Values estimated by a neural network for materials that may not exist:

crystal, symmetry, system, functional, remark, result
ScSe contact to ZnTe(001), -, -, ML-r2SCAN with HSE06 band edges, this method failed a lab check, E_c − E_F at the interface 1.13 eV
Zn₅Al₅Sb₃Te₅P₂, R3m, -, ML-r2SCANh, without LO-TO splitting, maximum zone-center phonon frequency (no LO-TO splitting) 424 cm^-1
"Zn₀.₆₂₅Cd₀.₂₅Mg₀.₁₂₅S₀.₁₂₅Se₀.₈₁₂₅Te₀.₀₆₂₅/InₓAl₁₋ₓAs (x = 0.1875) heterojunction, (001) orientation, at the in-plane lattice constant of In₀.₈₇₅Al₀.₁₂₅As", -, -, ML-HSE06+SOC, this method failed a lab check, valence band offset of Zn₀.₆₂₅Cd₀.₂₅Mg₀.₁₂₅S₀.₁₂₅Se₀.₈₁₂₅Te₀.₀₆₂₅ with respect to In₀.₁₈₇₅Al₀.₈₁₂₅As -0.53 eV
TaTi6V7N16, I4, -, ML-r2SCAN, -, intrinsic resistivity at 300 K 77 micro-ohm cm
SrCO2, R-3m, "Sr vacancy, in the growth that favours it most", ML-r2SCAN with HSE06 band edges, further charges may be stable, defect formation energy E^f for a mid-gap Fermi level 1.81 eV
C₁₃Cl₁₁BrBi₂O₃S, P2₁, -, ML-r2SCAN+rVV10, -, hole eff. mass 7.9 m_0
rhombohedral NaTmS₂(101̄1) grown on 6H SiC(101̄0), -, -, ML-r2SCAN+rVV10 with HSE06 band edges, 4f levels left out, valence band offset of NaTmS₂ with respect to SiC -0.66 eV
Ge₄₅Te₁₈S₃₇ glass, -, -, ML-r2SCAN with HSE06's shift, a learned potential made the glass; this method failed a lab check, predicted band gap energy by the Tauc method 0.81 eV
Ag10Ge4O13, P-1, -, ML-r2SCAN, -, hole eff. mass 5.5 m_0
InP–a-SrTiO₃ interface, -, -, ML-r2SCAN with hybrid band edges, a learned potential made the glass; this method failed a lab check, "conduction band offset (CBO, barrier for electrons) 2.37 eV"
La₆SrGe₅, Pnma, -, ML-PBEsol, -, intrinsic resistivity at 300 K 205 micro-ohm cm
Si₀.₉₅Ca₀.₀₅O₀.₅₁₅N₀.₉₅₇ glass, -, -, ML-r2SCAN+rVV10, a learned potential made the glass, mass density 2.85 g/cm³
Ta₂Si, I4/mcm, (110) face, ML-r2SCAN, -, surface energy 3.01 J/m2
AgCu3O2, R-3m, Sr on Ag's site, ML-r2SCAN with HSE06 band edges, further charges may be stable, (+/0) defect level above the top of the valence band 1.77 eV
Sn₂Sr₃As₄, P2/m, -, ML-HSE06, -, predicted E_g 0.95 eV
AlP0.4375Sb0.5625/GaP0.4375Sb0.5625 on InP(001), -, -, ML-HSE06+SOC, this method failed a lab check, conduction band offset of GaP₀.₄₃₇₅Sb₀.₅₆₂₅ with respect to AlP₀.₄₃₇₅Sb₀.₅₆₂₅ 0.08 eV
LaCuIn2Al, Imm2, -, ML-r2SCAN, -, plasma energy ħω_p 4.02 eV
PtTlLiO₄, Imma, -, ML-r2SCAN, -, conduction-band effective mass 0.63 m_0
Ga₂CaO₄, P1̄, -, ML-r2SCAN, -, "isotope-pure κ_ph at T = 300 K, averaged over directions (BTE, r2SCAN) 3.7 W/m-K"
Fe₂YSiP, I4mm, -, ML-r2SCAN, -, intrinsic resistivity at 300 K 26.0 micro-ohm cm
Sb, R3̄m, dilute Ca impurity, ML-r2SCAN+rVV10, -, dissolution energy from the elemental solute -1.09 eV
Mg₃K₄F₁₀, I4/mmm, -, ML-r2SCAN+U, -, conduction-band effective mass 0.57 m_0
InAgCa₄Ge₂, P3m1, -, ML-r2SCAN, -, plasma energy ħω_p 2.10 eV
K₃Ga₅O₁₀H₂, Fdd2, -, ML-r2SCANh, without LO-TO splitting, maximum zone-center phonon frequency (no LO-TO splitting) 3166 cm^-1